# Approximate values from a learned model for materials that may not exist

Compound & Symmetry & Theory & Vibrational free energy at 200 K [meV/atom] \\
\hline
BeZnSn$_{2}$As$_{4}$ & P3m1, trigonal & ML-r²SCAN+rVV10 & 11.6 \\
K$_{2}$MgP$_{4}$O$_{12}$ & I$\bar{4}$, tetragonal & ML-DFT-r2SCAN & 81.9 \\
YGaO$_{3}$ & Pnma, orthorhombic & ML-DFT-r2SCAN & 55.2 \\
CsPb$_{2}$Br$_{5}$ & I4/mcm, tetragonal & ML-r²SCAN+rVV10 & -35.7 \\
RbInFe$_{4}$S$_{8}$ & F$\bar{4}$3m, cubic & ML-DFT-r2SCAN & 17.1 \\
Sr2BaLa2P4 & C2/m & ML-DFT-r2SCAN & -0.8 \\
BaSi$_{2}$ & P4$_{3}$32, cubic & ML-DFT-r2SCAN & 13.8 \\
K3Cu3P2C4 & P21/c & ML-DFT-r2SCAN & 38.6 \\
ScTaGe$_{2}$O$_{8}$ & Cc, monoclinic & ML-DFT-r2SCAN & 67.1 \\
Ba$_{2}$HoTaO$_{6}$ & Pbcm, orthorhombic & ML-DFT-r2SCAN & 34.3 \\
BaYCuAlO$_{5}$ & P3m1, trigonal & ML-r²SCAN+U & 48.9 \\
ZnGa3ON3 & Pmn21 & ML-DFT-r2SCAN & 64.0 \\
ZnCoFeO$_{4}$ & P4$_{1}$22, tetragonal & ML-r²SCAN+U & 61.8 \\
Li$_{2}$WS$_{4}$ & Pnma, orthorhombic & ML-r²SCAN+rVV10 & 23.2 \\
LiCu$_{3}$Sn$_{2}$O$_{6}$ & C2/m, monoclinic & ML-DFT-r2SCAN & 48.5 \\
Na$_{8}$CeO$_{6}$ & R$\bar{3}$, rhombohedral & ML-DFT-r2SCAN & 34.2 \\
ZrTe$_{2}$S$_{6}$ & C2/m, monoclinic & ML-DFT-r2SCAN & 9.7 \\
MgIn$_{14}$Te$_{2}$Se & P1, triclinic & ML-r²SCAN+rVV10 & -30.8 \\
TlVWO$_{7}$ & P$\bar{1}$, triclinic & ML-r²SCAN+U & 54.9 \\
Ba3SrSn2 & Ibam & ML-DFT-r2SCAN & -36.3 \\
CaYb$_{4}$SnS$_{8}$ & R3m, rhombohedral & ML-r²SCAN+rVV10 & 6.3 \\
Cs$_{2}$MgF$_{4}$ & I4/mmm, tetragonal & ML-DFT-r2SCAN & 15.8 \\
Sr$_{2}$SnO(PO$_{4}$)$_{2}$ & C2/c, monoclinic & ML-DFT-r2SCAN & 71.4 \\
IrV7O16 & Cmmm & ML-r²SCAN+U & 66.1 \\